ScAuBe₂S₄ (scandium gold beryllium sulfide) (space group #42), Fe-on-Be substitution
functional: ML-r2SCAN with HSE06 band edges
remark: further charges may be stable
ε(0/-1) − Ev: 2.17 eV

orthorhombic GeAsSe (001)/orthorhombic Sr₂In₂O₅ (100) stack, lattice match 2
functional: ML-r2SCAN+rVV10 with HSE06 band edges
valence band offset ΔEv (positive if lower in Sr₂In₂O₅): -0.17 eV

cubic InAs (111)A/antifluorite Na₂Te (111) stack
functional: ML-r2SCAN+rVV10 with HSE06 band edges
valence band offset ΔEv (positive if lower in Na₂Te): 1.42 eV

PrPd2Si (space group Pnma)
functional: ML-r²SCAN
ħω_p: 2.32 eV

monolayer phosphorene on Mo(111)
functional: ML-r2SCAN+rVV10 with HSE06 band edges
remark: this method failed a lab check
electron injection barrier: 0.85 eV

Br₂Fe₂O (space group #8)
functional: ML-r2SCAN+U
electron band mass: 2.68 m_e

C₂GeTi (space group #129), (Ge_Ti + Ti_Ge) defect complex, charge: 0
functional: ML-r²SCAN
energy cost of swapping two nearby atoms: 2.25 eV

Ba₂BiNbO₆ (barium bismuth niobium oxide) (space group #148), Bi-on-Ba antisite
functional: ML-r2SCAN with HSE06 band edges
remark: further charges may be stable
ε(+1/0) − Ev: 2.35 eV

MgCdSe₂ (magnesium cadmium selenide) (space group #115), neutral Se vacancy defect, Se-rich
functional: ML-r2SCANh
E_form: 3.49 eV

P4/nmm LiOH(001) on I-42d SiO2(001)
functional: ML-r2SCAN+rVV10 with HSE06 band edges
valence band offset ΔEv (positive if lower in SiO₂): 1.36 eV

Ba(OH)2·H2O (space group Pmc21)
functional: ML-r²SCAN
αV/3 at room temperature: 20.7 ppm/K

Cu₂CaO₃ (copper calcium oxide) (space group #59)
functional: ML-r²SCAN
remark: without LO-TO splitting
highest phonon wavenumber at q = 0 (without LO–TO splitting): 620 cm^-1

SrY2O4 (space group Cmcm), N on O's site
functional: ML-r2SCAN with HSE06 band edges
remark: further charges may be stable
ε(+1/0) − Ev: 1.02 eV

SrSnO₃/NaSbO₃ interface, coherently strained to (001)-oriented SrSn₀.₂₅Ti₀.₇₅O₃
functional: an ML model of a dielectric-dependent hybrid + SOC
remark: this method failed a lab check
valence band offset ΔEv (positive if lower in NaSbO₃): 0.05 eV

Rb₃Cr₂NpS₆ (rubidium chromium neptunium sulfide) (space group #12)
functional: ML-r2SCAN+rVV10
hole effective mass mp*: 5.1 m_e

Ca₄ClFN₂ (space group #166)
functional: ML-r²SCAN
remark: without LO-TO splitting
highest phonon wavenumber at q = 0 (without LO–TO splitting): 481 cm^-1

Sr₂InBiS₅ (strontium indium bismuth sulfide) (space group #36)
functional: ML-r²SCAN
electron band mass: 0.41 m_e

Ba2Sr2As2O (space group C2/m)
functional: ML-r2SCAN and r2SCAN+rVV10
high-frequency dielectric constant: 6.81

H₂InO₄Sc (space group #164)
functional: ML-r²SCAN
static εr: 10.8

Pd₅AgP (palladium silver phosphide) (space group #123), (Ag_Pd + Pd_Ag) defect complex, charge: 0
functional: ML-r²SCAN
energy cost of swapping two nearby atoms: 0.19 eV

TaMn₂V₃Ni₁₈ intermetallic (space group #123)
functional: ML-r²SCAN
estimated VBM–CBM gap: 0.00 eV

LaPdAl9 (space group P63/mmc)
functional: ML-r²SCAN
formation enthalpy: -0.34 eV per atom

Y₄Al₂O₉ (yttrium aluminum monoclinic) (space group #14)
functional: ML-r2SCAN0
high-frequency dielectric constant: 3.13

Ga₃O₁₂P₂V (space group #216), (331) surface plane
functional: an ML model of the study of adsorption in HSE06+D4 (starting from r2SCAN's structures)
NH₃ adsorption energy (HSE06+D4): -1.88 eV